Surrogate-model predictions for possibly hypothetical materials:

compound & functional & remark & predicted optical gap E_opt from Tauc extrapolation [eV] \\
\hline
amorphous La73Hf12Mg9Al6 oxide & ML-r²SCAN with HSE06's shift & a learned potential made the glass; this method failed a lab check & 5.12 \\
Ta₂O₅–Ga₂O₃–Al₂O₃ glass (70 mol% Ta₂O₅, 22 mol% Ga₂O₃, 8 mol% Al₂O₃) & ML-r²SCAN with HSE06's shift & a learned potential made the glass; this method failed a lab check & 4.79 \\
amorphous Ga9Te62Se29 & ML-r²SCAN with HSE06's shift & a learned potential made the glass; this method failed a lab check & 0.64 \\
Ga₁₁Sb₁₃Se₇₆ glass (at.%) & ML-r²SCAN with HSE06's shift & a learned potential made the glass; this method failed a lab check & 1.26 \\
amorphous Si22Ge56S22 & ML-r²SCAN with HSE06's shift & a learned potential made the glass; this method failed a lab check & 0.81 \\
amorphous In60La40 oxide & ML-r²SCAN with HSE06's shift & a learned potential made the glass; this method failed a lab check & 3.07 \\
Hf₀.₉₄Ca₀.₀₆O₀.₇₈N₀.₇₈ glass & ML-r²SCAN with HSE06's shift & a learned potential made the glass; this method failed a lab check & 3.21 \\
amorphous Ta67Zr20Ge13 oxide & ML-r²SCAN with HSE06's shift & a learned potential made the glass; this method failed a lab check & 4.79 \\